Estimated by a model fitted to DFT

α-quartz SiO2, B on Si's site next to Sc on Si's site; surrogate HSE06 (remark: shallow levels aren't counted); transition level above valence band (+1/0): 0.38 eV